Estimated by a model fitted to DFT

crystal, theory, remark, result
P6/mmm YB2(10-11) on P6/mmm YCu5(0001), estimated r2SCAN+rVV10, -, work of separation (WoS) 2.7 J/m2
DyH₂(111) on a KCl(100) substrate, estimated r2SCAN+rVV10, this method failed a lab check: work of separation, work of separation (WoS) 0.2 J/m2
HfRu(110) on a V₃S(110) substrate, estimated r2SCAN+rVV10, -, work of separation (WoS) 3.5 J/m2
Al(001)/V-terminated V₃Si(001), estimated r2SCAN+rVV10, "this method has passed no lab check, and failed one on pairs that react", interfacial cleavage energy 3.6 J/m2
ZrTe₂(0001) on a BaSnO₃(100) substrate, estimated r2SCAN+rVV10, this method failed a lab check: work of separation, work of separation (WoS) 0.4 J/m2
TaN(112̄0) [P6̄2m] on a TmIn₃(100) substrate, estimated r2SCAN+rVV10, -, work of separation (WoS) 2.2 J/m2
OsAl₂(001) on a RbHoSe₂(112̄0) substrate, estimated r2SCAN+rVV10, -, work of separation (WoS) 1 J/m2
Fm-3m Co2FeAl(100) on Pnma ThSe2(100), estimated r2SCAN+rVV10, this method failed a lab check: work of separation, work of separation (WoS) 2.2 J/m2
CsCl(100) on a LiRhO₂(101̄4) substrate, estimated r2SCAN+rVV10, -, work of separation (WoS) 0.6 J/m2
P213 ZrOS(100) on F-43m BeTe(110), estimated r2SCAN+rVV10, -, work of separation (WoS) 1.1 J/m2
Re(101̄0) on a ZrSi(010) substrate, estimated r2SCAN+rVV10, -, work of separation (WoS) 4.6 J/m2
Be(0001)/WC-terminated W₂C(110), estimated r2SCAN+rVV10, "this method has passed no lab check, and failed one on pairs that react", interfacial cleavage energy 3.8 J/m2
TaSi₂(101̄0) on a Nb₃B₄(001) substrate, estimated r2SCAN+rVV10, -, work of separation (WoS) 4.1 J/m2
Cmcm SrSn(010) on P21/m HfTe3(001), estimated r2SCAN+rVV10, -, work of separation (WoS) 1 J/m2
Hf₃Ge₂(111) on a RbErO₂(0001) substrate, estimated r2SCAN+rVV10, this method failed a lab check: work of separation, work of separation (WoS) 0.4 J/m2
MoC(101̄1) on a Ti₂O(0001) substrate, estimated r2SCAN+rVV10, -, work of separation (WoS) 5.2 J/m2
Pnnm FeSe2(010) on P63/mmc Na3P(10-10), estimated r2SCAN+rVV10, -, work of separation (WoS) 0.6 J/m2
P-3m1 La2O2S(0001) on P63mc CdS(10-10), estimated r2SCAN+rVV10, -, work of separation (WoS) 0.9 J/m2
Ti₃AlN(110) on a HgCdTe₂(100) [zincblende (110)] substrate, estimated r2SCAN+rVV10, this method failed a lab check: work of separation, work of separation (WoS) 2.4 J/m2
HoMg(100) on an AlP(100) substrate, estimated r2SCAN+rVV10, this method failed a lab check: work of separation, work of separation (WoS) 3.2 J/m2
Ni₂Si(101) on a PdGe(111) substrate, estimated r2SCAN+rVV10, -, work of separation (WoS) 2.8 J/m2
TiN(001)/tetragonal zirconia-structured HfO₂(001), estimated r2SCAN+rVV10, this method failed a lab check: a work of adhesion's change between two substrates, interfacial cleavage energy 1 J/m2
SrS(100) on a Na₄OI₂(001) substrate, estimated r2SCAN+rVV10, -, work of separation (WoS) 0.2 J/m2
LaCuOSe(101) on a cubic ZnS(110) substrate, estimated r2SCAN+rVV10, -, work of separation (WoS) 0.5 J/m2